Rough figures, taken from calculations and perturbed at random.

The lowest energy found relative to the nearest pair (charge 0, 4.74 Å apart) that approximate DFT (r2SCAN) assigns to the complex formed by Cl on the S site and N on the S site in 2H-tungsten(IV) sulfide (P63/mmc) is about 0.63 eV.
Note that the approximate hybrid DFT (HSE06) binding energy (positive if they attract) (between neutral defects) for the complex formed by Ga on the Al site and S on the N site in aluminium nitride is -0.08 eV.
The table lists the approximate hybrid DFT (HSE06) binding energy (positive if they attract) (between neutral defects) for the complex formed by C on the N site and an Al vacancy defect in aluminium nitride (remark: C_N–v_Al(0) can rearrange into a lower defect; C_N–v_Al can rearrange into a lower defect; v_Al can rearrange into a lower defect) as about 2.2 eV.
At the approximate dielectric-dependent hybrid+SOC level, the hole barrier from the first layer into the second for the NaTaO3/NaNbO3 heterojunction, strained to NaTaO3 (001) is about -0.27 eV.
We consider the complex formed by Ti on the Mo site and a S vacancy defect in 2H-molybdenum(IV) sulfide, for which the approximate hybrid DFT (HSE06) binding energy (positive if they attract) (between neutral defects) is 0.57 eV.
The approximate DFT (r2SCAN) result for the binding energy (positive if they attract) (Be_Si(-1) + Ti_Si(0) → Be_Si–Ti_Si(-1)) of the complex formed by Be on the Si site and Ti on the Si site in 4H-carborundum (P63mc) is 0.12 eV.
Turning to 1L-PtTeS/1L-WSe2 (remark: unreliable, as it has next to no gap), the approximate r²SCAN+rVV10 with HSE06 band edges electron barrier from the lower sheet into the upper amounts to about -1.1 eV.
In the approximate r²SCAN (Ansatz, on VASP's structure) description of P_Si at the a-Ti0.50Si0.50/Si contact (sample 14, plane 2, site 2, neighbours: 2 Ti, 3 Si), the segregation energy from the bulk is -0.63 eV.
For reference, the approximate r²SCAN+rVV10 unrelaxed work of separation for monolayer Sb2Te3 on RhTe2 is about 0.6 J/m².
For the segregation energy from the bulk for wide sample 3 of the a-Ti0.50(Si,Ge)0.50/Si0.5Ge0.5 interface with the Ge atom at film site 17 replaced by As (coordination shell of 5 Ti, 1 Ge and 3 Si), the approximate HSE06+SOC (Ansatz) value is about -1.4 eV.
Here the hole barrier from the first layer into the second for In0.9375Al0.0625P/InAs0.3125P0.6875 on InP(001) is given by approximate HSE06+SOC as -0.3 eV.
At the approximate r²SCAN+rVV10 with HSE06 band edges level, the conduction offset (film less substrate) for Pm-3m TlCl(100) on P4/nmm SmSF(001) (remark: 4f levels left out) is about 1.32 eV.
Question: For the complex formed by C on the O site and an O vacancy defect in ordered Hf0.5Zr0.5O2 (Pc, alloy in an ordered configuration), what is the transition level above valence band (-2/-4) in approximate DFT (r2SCAN)? Answer: 4.73 eV.
